ML estimates (not first-principles results).

At the ML-r2SCAN with HSE06 band edges level, F_O in orthorhombic Mg₂ZnO₃ (space group #36) (in the growth regime where the defect forms most readily) (remark: further charges may be stable) shows a ΔH_f (E_F = E_VBM + E_g/2) of -0.13 eV.
According to ML-r2SCAN with HSE06 band edges, Pᵢ in rhombohedral Sc₂(TiN₂)₃ (space group #167) (in the growth regime where the defect forms most readily) (remark: further charges may be stable) has a ΔH_f (E_F = E_VBM + E_g/2) of 1.79 eV.
According to an ML model of the study of a defect (r2SCAN, against HSE06's band edges), Cuᵢ in monoclinic SrSiO₃ (space group #15) (remark: further charges may be stable) has a defect formation energy at mid-gap under the most favorable growth conditions of 1.70 eV.
According to ML-r2SCAN+rVV10 with HSE06 band edges, Zr_In in hexagonal InAs (space group #186) (in the growth regime where the defect forms most readily) (remark: further charges may be stable) has a ΔH_f (E_F = E_VBM + E_g/2) of 1.43 eV.